- molybdenum sulfide MoS$_{3}$ [Cmcm], (130)-oriented surface, from the bulk band edges: ML-HSE06 hybrid DFT electron affinity 4.4 eV
- calcium titanium oxide Ca$_{2}$TiO$_{4}$ [Fd$\bar{3}$m], (100)-oriented surface, from the bulk band edges: ML-HSE06 hybrid DFT electron affinity 1.5 eV